Estimates only: a machine-learned model predicted what each named method would give, and no value below is a calculation or measurement. Some random noise has been added.

This section concerns a defect pair in monoclinic ZrO2 with a single Zn atom replacing Zr next to a single Hf atom replacing Zr, whose binding energy (drop in energy from two distant neutral defects to one neutral pair) in surrogate HSE06 is about 0.6 eV.
If surrogate HSE06 is used for one O atom in an interstitial position in the first coordination shell of the Ge-on-La substitution in LaAlO3 (remark: all defects neutral), the resulting pairwise binding energy is 4.2 eV.
Within the surrogate HSE06 approximation, the binding energy (separated minus paired, all defects neutral) for the C_Si substitutional defect next to Cu on the Si sublattice in HfSiO4 takes the value 0.4 eV.
Entry for one F atom in place of a host C atom directly beside substitutional Sb on the C site in 4H-SiC: surrogate HSE06 pair dissociation energy (energy needed to split the neutral pair into isolated neutral defects) = about 1.9 eV.
The surrogate HSE06 data give the defect binding energy (pair and separate parts all uncharged, positive means bound) for the Ag_Si substitutional defect adjacent to one O atom in an interstitial position in zircon, ZrSiO4 as 0.9 eV.
With exchange and correlation described by surrogate HSE06, the pairing energy (isolated neutral defects minus neutral pair, positive if bound) for one W atom in place of a host Al atom and an interstitial Au atom side by side in Al2O3 (C2/m) is about 0.7 eV.
With surrogate HSE06, the neutral binding energy (referenced to the two isolated neutral defects, positive if pairing is favoured) for an extra H atom between lattice sites and Se occupying one As site side by side in GaAs is 0.36 eV.
In surrogate HSE06, the neutral complex binding energy associated with a single O vacancy in TiO2 (P42/mnm) after capturing a single Ta interstitial is -0.6 eV.
The short answer is that the surrogate HSE06 pair binding energy for the Pt_i defect with the Re_N substitutional defect as its nearest neighbour in Si2N2O (Cmc21) (remark: all defects neutral) is 4.68 eV.
For substitutional Sb on the O site as a nearest neighbour of an interstitial N atom in hexagonal La2O3, surrogate HSE06 gives the complex binding energy (sum of the two neutral formation energies minus that of the neutral pair) as 2.0 eV.
Modelling orthorhombic Si2N2O with the Cr_N substitutional defect sitting right next to one H atom in an interstitial position with surrogate HSE06, one finds that the binding energy (neutral pair relative to its separate neutral parts, positive if bound) is 3.9 eV.
With exchange and correlation described by surrogate HSE06, the defect-pair binding energy (all species neutral, positive for attraction) for As occupying one P site directly beside Sb on the P sublattice in zinc-blende InP is 0.36 eV.
For one Cr atom in an interstitial position paired with the Ti interstitial at nearest-neighbour distance in zircon, ZrSiO4 (remark: all defects neutral), surrogate HSE06 gives the binding energy as 1.1 eV.
Checked the surrogate HSE06 pair binding energy (neutral charge states, negative if unbound) for a defect pair in BN (F-43m) with the C_N substitutional defect next to Ba on the B sublattice and got 1.3 eV.
